compound	space group	system	method	result
orthorhombic LaNbSn₂	Cmcm, No. 63	-	ML-r2SCAN meta-GGA	formation energy with spin-orbit coupling -0.5 eV/atom
K₂Se₃ (110) (Cmc2₁) on top of InGaO₃ (0001) (P6₃/mmc), fit 2	-	-	ML-r2SCAN+rVV10	shortest distance across 2.5 Å
NiGe (001) (Pnma) on top of TbZn (100) (Pm3̄m)	-	-	ML-r2SCAN+rVV10	contact potential 1.3 eV
CaHg3Te4	P-43m	at 300 K	ML-r2SCAN+rVV10	lattice thermal conductivity 0.4 W/(m K)
rhombohedral BaRhIrMn	R3m, No. 160	-	ML-r2SCAN meta-GGA	interband ε2 (0.75 eV) 26
TiO2-terminated cubic perovskite-structured BaTiO₃ (001) covered by CuPd (110)	-	-	ML-r2SCAN+rVV10	spacing 2.1 Å
BaMgGe	Pnma	-	ML-r2SCAN shifted to the HSE06 gap	onset of direct absorption at 10 per μm 1.1 eV
Ba3BiO6	P21/c	-	ML-r2SCAN meta-GGA	sunlight absorbed by an opaque piece 85 %
Ag2TaNbO6	R3	-	ML-r2SCAN meta-GGA	hole polaron mass 7 m_e
orthorhombic CsSmCdS₃	Cmcm, No. 63	at 300 K	ML-r2SCAN+rVV10	lattice thermal conductivity 1.6 W/(m K)
SrHfGeS5	Imma	-	ML-r2SCAN meta-GGA	net magnetic moment 0.00 μB/atom
tetragonal Y₂ZrGa₉	P4/mmm, No. 123	-	ML-r2SCAN meta-GGA	elastic constant (C13) 54 GPa
monoclinic La₃PO₃	C2/m, No. 12	at 300 K	ML-r2SCAN meta-GGA	lattice thermal conductivity (c) 2.3 W/(m K)
monoclinic Ga₈SbGe₂	C2/m, No. 12	-	ML-r2SCAN meta-GGA	cohesive energy with spin-orbit coupling 2.9 eV/atom
rhombohedral ScBiCr₂O₆	R3, No. 146	-	ML-r2SCAN+U	distance to the next valence band of its spin 0.07 eV
monoclinic Rb₃UClO₄	Pm, No. 6	-	ML-r2SCAN shifted to the HSE06 gap with spin–orbit coupling	refractive index at 589 nm 1.7